Approximate values from a learned model for materials that may not exist (not simulated directly).

Task: estimate the ML-r²SCAN+rVV10 result for a-Hf0.58Si0.29Nb0.07Al0.06Ox (remark: a learned potential made the glass).
Answer: energy of formation ΔEf -3.4 eV atom⁻¹

Task: estimate the ML-r2SCAN meta-GGA result for Fe–Al–B amorphous alloy (73 at.% Fe, 5 at.% Al and 22 at.% B) (remark: a learned potential made the glass).
Answer: energy of formation ΔEf 0.0 eV atom⁻¹

Q: What does ML-r²SCAN+rVV10 give for a-SiSrWOx (Si:Sr:W = 77:19:4) (remark: a learned potential made the glass)?
A: The energy of formation ΔEf is -3.0 eV atom⁻¹.

Task: estimate the ML-r²SCAN+rVV10 result for a-Sn0.46Si0.28In0.26Ox (remark: a learned potential made the glass).
Answer: energy of formation ΔEf -2.1 eV atom⁻¹

Task: estimate the ML-r²SCAN+rVV10 result for a-Si0.45W0.43Sc0.12Ox (remark: a learned potential made the glass).
Answer: energy of formation ΔEf -2.6 eV atom⁻¹

Q: What does ML-r²SCAN+rVV10 give for a-Ta–Si–C–H (31 at.% Ta, 28 at.% Si, 22 at.% C and 19 at.% H, 2.484 g/cm3) (remark: a learned potential made the glass)?
A: The energy of formation ΔEf is 0.0 eV atom⁻¹.

Task: estimate the ML-r²SCAN+rVV10 result for a-ZrSiOx (Zr:Si = 67:33) (remark: a learned potential made the glass).
Answer: energy of formation ΔEf -3.4 eV atom⁻¹

Task: estimate the ML-r2SCAN meta-GGA result for Ta–Ni–Ir amorphous alloy (63 at.% Ta, 33 at.% Ni and 4 at.% Ir) (remark: a learned potential made the glass).
Answer: energy of formation ΔEf 0.0 eV atom⁻¹

Task: estimate the ML-r²SCAN+rVV10 result for amorphous silicon yttrium oxynitride (Si0.65Y0.35O1.564N0.174) (remark: a learned potential made the glass).
Answer: energy of formation ΔEf -3.1 eV atom⁻¹

Task: estimate the ML-r²SCAN+rVV10 result for amorphous Nb51Si31Zr18 oxide (remark: a learned potential made the glass).
Answer: energy of formation ΔEf -3.0 eV atom⁻¹

Task: estimate the ML-r²SCAN+rVV10 result for a-In0.27Si0.27Ga0.24Al0.22Ox (remark: a learned potential made the glass).
Answer: energy of formation ΔEf -2.5 eV atom⁻¹

Q: What does ML-r²SCAN+rVV10 give for a-Zr0.5Si0.26Hf0.17La0.07Ox (remark: a learned potential made the glass)?
A: The energy of formation ΔEf is -3.5 eV atom⁻¹.